ML-r²SCAN+rVV10 with HSE06 band edges gives the IrTe2/1L MoSe2 contact (remark: this method failed a lab check) an electron barrier of 0.98 eV. ML-r²SCAN+rVV10 with HSE06 band edges gives monolayer α-In2Se3 (tetrahedral In down) on VS2 (remark: this method failed a lab check) an electron barrier of 1.28 eV. ML-r²SCAN+rVV10 with HSE06 band edges predicts that monolayer MoS2 on Co(10-10) (remark: this method failed a lab check) has an electron barrier of 0.68 eV. ML-r²SCAN+rVV10 with HSE06 band edges gives monolayer GeSe on NbN(100) (remark: this method failed a lab check) an electron barrier of 0.46 eV. ML-r²SCAN+rVV10 with HSE06 band edges gives the Rh(110)/1L PtSe2 contact (remark: this method failed a lab check) an electron barrier of 1.09 eV. ML-r²SCAN+rVV10 with HSE06 band edges predicts that the Pd(110)/1L BiOCl contact (remark: this method failed a lab check) has an electron barrier of 0.01 eV. ML-r²SCAN+rVV10 with HSE06 band edges gives the Ir(110)/1L MoSSe (S side down) contact (remark: this method failed a lab check) an electron barrier of 0.74 eV. ML-r²SCAN+rVV10 with HSE06 band edges predicts that monolayer SnSe2 on ZrC(100) (remark: this method failed a lab check) has an electron barrier of 0.02 eV. ML-r²SCAN+rVV10 with HSE06 band edges predicts that the ZrN(100)/1L GaS contact (remark: this method failed a lab check) has an electron barrier of 0.43 eV. ML-r²SCAN+rVV10 with HSE06 band edges gives monolayer Bi2Te3 on Rh(100) (remark: this method failed a lab check) an electron barrier of -0.51 eV. ML-r²SCAN+rVV10 with HSE06 band edges predicts that the Mo(100)/1L arsenene contact (remark: this method failed a lab check) has an electron barrier of 1.12 eV. ML-r²SCAN+rVV10 with HSE06 band edges predicts that the Mg(10-10)/1L SnS2 contact (remark: this method failed a lab check) has an electron barrier of 0.41 eV.